Machine-learning estimates, not calculations

ML-HSE06 gives a P_O substitution paired with tantalum substituting for hafnium in monoclinic HfO2 a binding energy (positive if they attract) (Fermi level at mid-gap) of 0.72 eV.

surrogate HSE06 gives a single Se atom replacing C as a nearest neighbour of Si at a site normally held by C in 4H-SiC a neutral binding energy of -0.02 eV.